Within ML-r2SCAN+rVV10, BaAgSe<sub>2</sub> in P4/nmm, No. 129 is found to have a plasma energy of 4.04 eV.
Within ML-r2SCAN+U, TiRuO<sub>4</sub> in Pnc2, No. 30 is found to have a plasma energy of 0.75 eV.